# Estimates from a network trained on simulations for possibly hypothetical materials (not calculations)

According to ML-DFT-HSE06, the (2-15) surface of Fr3Ag3TeI2Br6 (P1) (from the bulk band edges) has a valence band maximum below the vacuum level of 5.75 eV. According to ML-r2SCAN+rVV10, a (001)-oriented LaYTe3 surface (Pnma) (from the bulk band edges) has a valence band maximum below the vacuum level of 4.61 eV. At the ML-r2SCAN+rVV10 level, a (0001)-oriented KNdTe2 surface (R-3m) (from the bulk band edges) (remark: 4f levels left out) shows a valence band maximum below the vacuum level of 2.27 eV. At the ML-r2SCAN+U level, a (20-1)-oriented Mg(BF4)F surface (C2/c) (from the bulk band edges) shows a valence band maximum below the vacuum level of 10.46 eV.